ML-r2SCAN and r2SCAN+rVV10 gives Pr₆K₈GeSe₅S₁₂ (Fm3̄m) a static relative permittivity of 11.3.
ML-DFT (r2SCAN) gives Ca₂LiSiO₄F (P2₁/m) a static relative permittivity of 11.1.